Task: estimate the ML-r2SCAN+rVV10 with HSE06 band edges result for Br replacing S (Br_S) in tin(IV) sulfide (SnS₂) [#166] (remark: further charges may be stable).
Answer: charge-state transition level (0/1−) referenced to the VBM 2.19 eV

Q: What does ML-HSE06 give for P replacing As (P_As) in BaAs₂O₆ [#15] (remark: further charges may be stable)?
A: The charge-state transition level (0/1−) referenced to the VBM is 4.13 eV.